Surrogate-model predictions

When a copper atom at an interstitial site beside a molybdenum atom occupying a hafnium site in monoclinic HfO2 (P21/c) is calculated with ML-HSE06, the fixed-charge binding energy (q = -2) is 0.53 eV. We ran estimated HSE06 on In at a site normally held by Al and Fe on the Al sublattice on neighbouring sites in alpha-Al2O3 (R-3c) and found that its binding energy (positive if they attract) (Fermi level at mid-gap) is 0.07 eV.